Learned estimates of DFT results for known or invented materials (not first-principles results).

## single-layer PtTe2 supported on IrO2(110)
ML-r2SCAN+rVV10 results
unrelaxed interfacial cleavage energy: 1.2 J/m^2

## triclinic La12GaSn2VO24 (No. 2)
ML-GW (G0W0 from r2SCAN) results
predicted E_gap: 2.7 eV

## monoclinic Li2AuAlF6 (No. 8)
ML-hybrid DFT (HSE06) results
high-frequency relative permittivity: 2.5

## I4/mmm KAgO(110) covered by Fm-3m Al(100)
ML-r2SCAN+rVV10 results
remark: this method failed a lab check
ideal work of separation: 1.2 J/m^2

## orthorhombic Hf3Np3Ge3P2Se (No. 25)
ML-DFT (r2SCAN) results
bulk modulus B0: 101 GPa

## bilayer Cr3S4
ML-r2SCAN+rVV10 results
remark: this method failed a lab check
W_sep: 0.37 J/m^2

## hexagonal Ti2Sn3 (No. 194)
ML-PBEsol with spin–orbit coupling results
ρ(300 K): 60 micro-ohm cm

## triclinic NaAg23S8F8 (No. 1)
ML-DFT (r2SCAN) results
bulk modulus B0: 52 GPa

## (100)-oriented tetragonal LiDy2Si2 surface (No. 127)
ML-DFT (r2SCAN) results
E_vac − EF: 3.4 eV

## Ia-3 Ho2O3(110) covered by I4_1/a BaAu2O4(110)
ML-r2SCAN+rVV10 results
remark: this method failed a lab check
ideal work of separation: 1.9 J/m^2

## triclinic La2YTaO7 (No. 2)
ML-DFT (r2SCAN) results
mh*: 4 m0

## orthorhombic Y4GaSe2 (No. 63)
ML-DFT (r2SCAN) results
ρ(300 K): 114 micro-ohm cm